In the case of DyFe2O4, the room-temperature ML-estimated static dielectric constant ε_s is 19.